Surrogate-model predictions

With estimated HSE06, we obtain for a B(C)-Be(C) pair in 3C-silicon carbide (remark: shallow levels aren't counted) a transition level below conduction band (+1/0) of 1.75 eV.
With ML-HSE06, we obtain for a Cl(O)-Si(Ti) pair in anatase titanium dioxide (I4₁/amd) (remark: shallow levels aren't counted) a transition level below conduction band (+3/+1) of 2.39 eV.